crystal & symmetry & functional & vibrational free energy (200 K) [meV/atom] \\
\hline
Mg3CoSi2O8 & Pmc21 & ML-r²SCAN+U & 79.0 \\
LaCr$_2$Te$_4$P$_3$Se$_8$ & No. 156 & ML-r²SCAN+rVV10 & -0.5 \\
La$_3$AuO$_6$ & No. 10 & ML-r2SCAN & 36.5 \\
Mg$_2$V$_3$O$_8$ & No. 173 & ML-r²SCAN+U & 67.9 \\
Tb$_4$Fe$_3$Co$_{12}$Si$_{25}$Rh$_6$ & No. 164 & ML-r2SCAN & 36.4 \\
Al$_3$Sb$_2$P$_3$ & No. 15 & ML-r²SCAN+rVV10 & 28.7 \\
BaCaMo2O8 & I-4m2 & ML-r2SCAN & 47.3 \\
Hf6Zr6Ga5C5S2 & Fmmm & ML-r²SCAN+rVV10 & 29.6 \\
Ba2ZnTiS5 & Cmc21, orthorhombic & ML-r²SCAN+rVV10 & 10.4 \\
BiMg$_2$NbO$_6$ & No. 146 & ML-r²SCAN+U & 53.7 \\
CaMgSi & No. 62 & ML-r2SCAN & 22.1 \\
KCuO$_2$ & No. 12 & ML-r2SCAN & 43.8 \\
Mg$_2$SnO$_4$ & No. 62 & ML-r2SCAN & 61.0 \\
BaVO$_3$ & No. 8 & ML-r²SCAN+U & 46.3 \\
Sr2Hg2Sb2O & I4/mmm & ML-r²SCAN+rVV10 & -18.6 \\
CaCu2Ga & R-3m & ML-r2SCAN & 0.8 \\
CaAsS$_4$ & No. 2 & ML-r²SCAN+rVV10 & 18.6 \\
AlOBr & No. 59 & ML-r²SCAN+rVV10 & 50.3 \\
Fr$_2$TaBr$_6$ & No. 225 & ML-r²SCAN+U & -32.3 \\
Ca$_3$BiAlO$_6$ & No. 1 & ML-r2SCAN & 47.5 \\
ScMnGa2Ni4Ge6 & Pnma & ML-r2SCAN & 11.5 \\
TlSbS$_3$ & No. 62 & ML-r2SCAN & -2.8 \\
MgSi$_4$O$_8$ & No. 166 & ML-r²SCAN+U & 91.1 \\
ordered Ba$_{0.5}$Ca$_{0.5}$S & No. 12 & ML-r2SCAN & 7.0 \\